Estimated by a model fitted to DFT

ML-HSE06 run on cubic indium sesquioxide, B(In)-Y(In) pair finished: binding energy (positive if they attract) (B_In(0) + Y_In(0) → B_In–Y_In(0)) = 0.25 eV
ML-predicted HSE06 run on wurtzite ZnO (P63mc), B on Zn's site next to interstitial Cu finished: binding energy (positive if they attract) (Fermi level at the valence band's top) = -0.38 eV